Estimates for ideal, clean interfaces

RhSi(100) with an IrO2(110) overlayer by surrogate r²SCAN+rVV10 → work of separation W_sep 2.5 J m⁻²
I4/mmm VNi3(112) on P42/mnm MgH2(100) by surrogate r²SCAN+rVV10 (remark: this method failed a lab check: work of separation) → work of separation W_sep 2.58 J m⁻²
CsF(100) with an IrO2(110) overlayer by surrogate r²SCAN+rVV10 (remark: this method failed a lab check: work of separation) → work of separation W_sep 0.8 J m⁻²
PrCd(100) with an YB2(11-20) overlayer by surrogate r²SCAN+rVV10 → work of separation W_sep 2.38 J m⁻²
Pt3Ge(101) with a V2AlC(0001) overlayer by surrogate r²SCAN+rVV10 → work of separation W_sep 5.39 J m⁻²
P42/mnm IrO2(110) on Pbam Ca2SnO4(101) by surrogate r²SCAN+rVV10 (remark: this method failed a lab check: work of separation) → work of separation W_sep 1.47 J m⁻²
c-BN(100) with a VH2(111) overlayer by surrogate r²SCAN+rVV10 (remark: this method failed a lab check: work of separation) → work of separation W_sep 2.36 J m⁻²
Rb2HgO2(001) with an YZn(100) overlayer by surrogate r²SCAN+rVV10 (remark: this method failed a lab check: work of separation) → work of separation W_sep 0.64 J m⁻²
Pd7Se4(100) with a Co2FeSi(110) overlayer by surrogate r²SCAN+rVV10 → work of separation W_sep 2.79 J m⁻²
RuAl(110) on a CaTiO3(001) substrate by surrogate r²SCAN+rVV10 (remark: this method failed a lab check: a work of adhesion's change between two substrates) → work of separation W_sep 1.48 J m⁻²
Ba(110) on a ZrSi(111) substrate by surrogate r²SCAN+rVV10 (remark: this method has passed no lab check, and failed one on pairs that react) → work of separation W_sep 1.53 J m⁻²
Ac(100) with a SrMg(100) overlayer by surrogate r²SCAN+rVV10 → work of separation W_sep 1.72 J m⁻²